Surrogate-model predictions

1. hexagonal lanthanum oxide, pair made of Ni at an interstitial site and Ti substituting for La: ML-HSE binding energy (positive if they attract) (Ti_La(-1) + Ni_i(-1) → Ti_La–Ni_i(-2)) 0.61 eV